# Output of a DFT surrogate for known or invented materials (not calculations)

At the ML-r2SCAN meta-GGA level, Ti2Pt2Ag2YAl [P-4m2, No. 115] shows an elastic anisotropy index Aᵁ of 2.30. According to ML-r2SCAN meta-GGA, Mn3VNiO8 [C2/m, No. 12] has an elastic anisotropy index Aᵁ of 0.94. According to ML-r²SCAN+rVV10, Au10H16Br6In2Sb2 [Pm, No. 6] has an elastic anisotropy index Aᵁ of 2.48. At the ML-r2SCAN meta-GGA level, TiV3Mn4 [Pmmm] shows an elastic anisotropy index Aᵁ of 0.182. At the ML-r2SCAN meta-GGA level, Y18Zr13Fe2Ir15Ru3 [P1, No. 1] shows an elastic anisotropy index Aᵁ of 0.40. At the ML-r2SCAN meta-GGA level, CuYZnAl [P4mm, No. 99] shows an elastic anisotropy index Aᵁ of 1.11. At the ML-r2SCAN meta-GGA level, Y3RhPt2AlSn2 [P-4m2, No. 115] shows an elastic anisotropy index Aᵁ of 0.62. According to ML-r2SCAN meta-GGA, TeLa5In6 [P2/m, No. 10] has an elastic anisotropy index Aᵁ of 2.45. According to ML-r2SCAN meta-GGA, Sc4Fe2AgNi [R-3m, No. 166] has an elastic anisotropy index Aᵁ of 0.180. At the ML-r2SCAN meta-GGA level, Ag3Ga6Al [P-3m1, No. 164] shows an elastic anisotropy index Aᵁ of 2.07. According to ML-r2SCAN meta-GGA, HfMn4GaAs2 [P-6m2, No. 187] has an elastic anisotropy index Aᵁ of 0.105. According to ML-r²SCAN+rVV10, C5H4N2O5Ca [P21/c] has an elastic anisotropy index Aᵁ of 3.0. At the ML-r2SCAN meta-GGA level, TaPt6Pd [P4/mmm, No. 123] shows an elastic anisotropy index Aᵁ of 0.39. According to ML-r2SCAN meta-GGA, LaNb3Al6Hg3Pt [C2/m] has an elastic anisotropy index Aᵁ of 0.31. According to ML-r2SCAN meta-GGA, Rb3Zr8InO16 [Fd-3m, No. 227] has an elastic anisotropy index Aᵁ of 0.238. According to ML-r2SCAN meta-GGA, Mn3Zr3CuTe2 [P-62m, No. 189] has an elastic anisotropy index Aᵁ of 0.29. At the ML-r2SCAN meta-GGA level, LuAlB3 [P21/m, No. 11] shows an elastic anisotropy index Aᵁ of 0.55. At the ML-r²SCAN+rVV10 level, Sc6ZnTe2 [P-62m, No. 189] shows an elastic anisotropy index Aᵁ of 0.234. According to ML-r2SCAN meta-GGA, CuP4O11 [P-1] has an elastic anisotropy index Aᵁ of 1.84. At the ML-r2SCAN meta-GGA level, MnAl6Ag2As3Pt [Cc] shows an elastic anisotropy index Aᵁ of 0.76. According to ML-r2SCAN meta-GGA, YErS3 [P21/m, No. 11] has an elastic anisotropy index Aᵁ of 0.261. According to ML-r2SCAN meta-GGA, TiGe2Te6 [P-421m, No. 113] has an elastic anisotropy index Aᵁ of 1.13. According to ML-r2SCAN meta-GGA, BaSrPd2Pt2 [P-3m1] has an elastic anisotropy index Aᵁ of 0.69. According to ML-r2SCAN meta-GGA, Ca3SnAu4 [P4/mmm, No. 123] has an elastic anisotropy index Aᵁ of 0.46.